Calculated results with some random noise added

approximate HSE06 predicts that the complex formed by Ta substituting for Hf and Ca substituting for Hf in monoclinic HfO2 has a binding energy Eb (positive if bound) for Ca_Hf⁻² + Ta_Hf⁻¹ → (Ca_Hf-Ta_Hf)⁻³ of -0.09 eV.
approximate HSE06 predicts that Hf on Si's site next to interstitial O in beta-Si3N4 in P63/m has a binding energy Eb (positive if bound) for Hf_Si⁰ + O_i⁰ → (Hf_Si-O_i)⁰ of 0.76 eV.
approximate HSE06 predicts that Ta on Hf's site next to Y on Hf's site in HfZrO4 in Pc (an ordered alloy) has a binding energy Eb (positive if bound) for Ta_Hf⁰ + Y_Hf⁻¹ → (Ta_Hf-Y_Hf)⁻¹ of 0.26 eV.
approximate HSE06 gives the complex formed by an O monovacancy and Li substituting for Zn in ZnO (remark: Li_Zn probably holds its hole too weakly here) a binding energy Eb (positive if bound) for Li_Zn⁻¹ + V_O⁺² → (Li_Zn-V_O)⁺¹ of 1.39 eV.